Surrogate-model predictions

Cmcm CaAg(010) on I41md NbAs(001) by surrogate r²SCAN+rVV10 → work of separation 2.03 J/m²
V3Sb(100) deposited on NiAl(111) by surrogate r²SCAN+rVV10 → work of separation 3.89 J/m²
Al(111) deposited on LaMg(110) by surrogate r²SCAN+rVV10 → work of separation 2.06 J/m²
Yb(100) deposited on MoB2(10-14) by surrogate r²SCAN+rVV10 → work of separation 2.56 J/m²
AgCu2PS4(010) deposited on BaMg2Bi2(10-11) by surrogate r²SCAN+rVV10 → work of separation 0.51 J/m²
Mo(110) deposited on Ru2Si(010) by surrogate r²SCAN+rVV10 → work of separation 5.22 J/m²
V(110) deposited on Mg2Si(110) by surrogate r²SCAN+rVV10 (remark: this method failed a lab check: work of separation) → work of separation 2.73 J/m²
NiSb(0001) deposited on SrTl(100) by surrogate r²SCAN+rVV10 → work of separation 2.26 J/m²
MoB2(10-14) deposited on Co2FeAl(100) by surrogate r²SCAN+rVV10 → work of separation 3.89 J/m²
P-6m2 WC(10-10) on R32 Ni3Se2(01-12) by surrogate r²SCAN+rVV10 → work of separation 1.68 J/m²
Pm-3m SrMg(100) on Fm-3m PbTe(100) by surrogate r²SCAN+rVV10 (remark: this method failed a lab check: work of separation) → work of separation 1.13 J/m²
TiAl3(001) deposited on BaPd(111) by surrogate r²SCAN+rVV10 → work of separation 2.27 J/m²
Mg(10-10) deposited on VNi3(001) by surrogate r²SCAN+rVV10 → work of separation 2.98 J/m²
MgAg(110) deposited on BAs(110) by surrogate r²SCAN+rVV10 (remark: this method failed a lab check: work of separation) → work of separation 1.59 J/m²
YSb(100) deposited on CaCN2(01-12) by surrogate r²SCAN+rVV10 (remark: this method failed a lab check: work of separation) → work of separation 0.46 J/m²
CoSn(10-10) deposited on Ni2B(101) by surrogate r²SCAN+rVV10 → work of separation 3.51 J/m²